Machine-learning estimates, not calculations

At the ML-predicted r2SCAN+rVV10 level, a NiS(11-20)/TiB2(0001) stack shows an ideal work of separation of 4.49 J/m^2.
At the ML-predicted r2SCAN+rVV10 level, a Ca(111)/TiRe(110) stack shows an ideal work of separation of 2.41 J/m^2.
At the ML-predicted r2SCAN+rVV10 level, Im-3m Mo(100) on Cmcm BaPdS2(110) (remark: this method failed a lab check: work of separation) shows an ideal work of separation of 2.63 J/m^2.
According to ML-predicted r2SCAN+rVV10, an Y5Si3(10-10)/MnO2(110) stack (remark: this method failed a lab check: work of separation) has an ideal work of separation of 3.82 J/m^2.
According to ML-predicted r2SCAN+rVV10, I4/mmm Ca4Bi2O(001) on P-3m1 SnSe2(0001) has an ideal work of separation of 0.78 J/m^2.
According to ML-predicted r2SCAN+rVV10, Fm-3m ThP(100) on P4/nmm SnO(001) (remark: this method failed a lab check: work of separation) has an ideal work of separation of 0.67 J/m^2.
According to ML-predicted r2SCAN+rVV10, F-43m InP(100) on Fd-3m Ge(110) has an ideal work of separation of 2.1 J/m^2.
At the ML-predicted r2SCAN+rVV10 level, a film of Ni(001) on Mo2C(110) (remark: this method has passed no lab check, and failed one on pairs that react) shows an ideal work of separation of 4.23 J/m^2.
According to ML-predicted r2SCAN+rVV10, a NiSb(10-10)/ZnSiN2(010) stack (remark: this method failed a lab check: work of separation) has an ideal work of separation of 0.75 J/m^2.
According to ML-predicted r2SCAN+rVV10, a Tc(10-11)/Pt2Si3(0001) stack has an ideal work of separation of 3.86 J/m^2.
According to ML-predicted r2SCAN+rVV10, P4mm PbTiO3(210) on Pn-3m Cu2O(110) has an ideal work of separation of 1.58 J/m^2.
At the ML-predicted r2SCAN+rVV10 level, Pm-3n Mo3Si(111) on Fd-3m Si(111) (remark: this method failed a lab check: work of separation) shows an ideal work of separation of 4.28 J/m^2.